Neural-network predictions:

At the ML-DFT-PBEsol level, Sc3Au4Ga7 in C2/m shows an incompressibility of 109 GPa.

According to ML-r2SCAN+rVV10, Tl2LaNpS4 in P2/m has an incompressibility of 46 GPa.

According to ML-DFT-PBEsol, LaPtSi2 in Cmcm has an incompressibility of 128 GPa.

At the ML-r2SCAN+rVV10 level, Ca3GeSeS2O in P21 shows an incompressibility of 53 GPa.

According to ML-DFT-r2SCAN, Hf2Nb2Zn in I4/mmm has an incompressibility of 133 GPa.

At the ML-DFT-r2SCAN level, Ba3NbFe2S2OF9 in P-1 shows an incompressibility of 61 GPa.

At the ML-DFT-r2SCAN level, Co3Ga in I4/mmm shows an incompressibility of 181 GPa.

At the ML-r2SCAN+rVV10 level, La2SnTe in R-3m shows an incompressibility of 52 GPa.

According to ML-DFT-r2SCAN, Mg2HgTe3 in R3 has an incompressibility of 38 GPa.

At the ML-DFT-r2SCAN level, Cu2Sr3Sn3 in P63/mcm shows an incompressibility of 42 GPa.

At the ML-DFT-r2SCAN level, Sr2Ca3La16Y5Ru8 in P1 shows an incompressibility of 30 GPa.

At the ML-DFT-r2SCAN level, Sm9Zn12Pd8Au4 in R-3 shows an incompressibility of 94 GPa.

At the ML-DFT-r2SCAN level, Y3Cu2Si4 in P312 shows an incompressibility of 103 GPa.

According to ML-DFT-r2SCAN, CaIrGeN in P4/nmm has an incompressibility of 134 GPa.

According to ML-DFT-PBEsol, Zr8Ti4C6N3 in P-62m has an incompressibility of 215 GPa.

According to ML-r2SCAN+rVV10, PdGaGeIrTe2 in P21/c has an incompressibility of 108 GPa.